Estimated by a model fitted to DFT

Formula; Functional; Remark; Work of separation [J/m²]
trigonal Sc2C(01-11)/hexagonal Ho(0001); ML-estimated r²SCAN+rVV10; -; 2.39
trigonal Ta2C(01-11)/orthorhombic SiSe2(110); ML-estimated r²SCAN+rVV10; this method failed a lab check: work of separation; 1.18